Surrogate-model predictions

Formula & Functional & Remark & Work of separation [J m⁻²] \\
\hline
Al$_{2}$O$_{3}$(0001) (R$\bar{3}$c) deposited on Te$_{2}$O$_{5}$(100) (P2$_{1}$) & surrogate r2SCAN+rVV10 & - & 1.45 \\
SrMg$_{2}$N$_{2}$(10$\bar{1}$1) (P$\bar{3}$m1) deposited on MnS(100) (Fm$\bar{3}$m) & surrogate r2SCAN+rVV10 & - & 1.07 \\
δ-MoN-structured MoN(10$\bar{1}$1) covered by Ag(001) & surrogate r2SCAN+rVV10 & this method has passed no lab check, and failed one on pairs that react & 2.08 \\
I4/mmm TiAl3(112) on P6/mmm YCu5(10-10) & surrogate r2SCAN+rVV10 & - & 2.73 \\
LaPb$_{3}$(111) (Pm$\bar{3}$m) deposited on Mo$_{3}$Si(111) (Pm$\bar{3}$n) & surrogate r2SCAN+rVV10 & - & 2.55 \\
Pnma LaYO3(100) on Pnma SrZrO3(001) & surrogate r2SCAN+rVV10 & - & 2.71 \\
SrNb$_{4}$O$_{6}$(001) (P4/mmm) deposited on Cu$_{2}$HgSiTe$_{4}$(001) (I$\bar{4}$2m) & surrogate r2SCAN+rVV10 & this method failed a lab check: work of separation & 1.08 \\
Ca(100) (Fm$\bar{3}$m) deposited on CsPbCl$_{3}$(100) (Pm$\bar{3}$m) & surrogate r2SCAN+rVV10 & this method failed a lab check: work of separation & 0.92 \\